# Learned estimates of DFT results for possibly hypothetical materials (not calculations)

## Ge/In0.3125Ga0.6875P on GaSb(001)
ML-HSE06 + spin-orbit coupling results
remark: this method failed a lab check
CBM of the second layer relative to the first layer: 0.42 eV

## Be3VCuAu8 (P-3m1), Cu_Au + Au_Cu antisite pair, charge: 0
ML-DFT-r2SCAN results
close anti-site pair energy: -0.03 eV

## VO(RuO3) (P2_1/c), at 300 K
ML-r²SCAN+U results
isotopically pure lattice thermal conductivity: 18.7 W/(m·K)

## cubic ZnS(110) grown on orthorhombic Ge2ON2(110)
ML-r²SCAN+rVV10 with HSE06 band edges results
VBM of the film relative to the substrate: 0.94 eV

## K3InO3 (P-1), (010) surface
ML-DFT-r2SCAN results
IP: 3.16 eV

## Cu5CdGe6O18 (P2/m)
ML-DFT-r2SCAN results
formation enthalpy: -1.41 eV atom⁻¹

## Ti4WC2N3 (P6_3/mmc)
ML-DFT-r2SCAN results
formation enthalpy: -1.37 eV atom⁻¹

## NaTlSnBr6 (P-31c)
ML-r²SCAN+rVV10 results
m_e*: 0.81 m_e